NaErAgS3 (Pccn) by ML-r²SCAN (remark: without LO-TO splitting) -> ω_max(Γ) 325 cm-1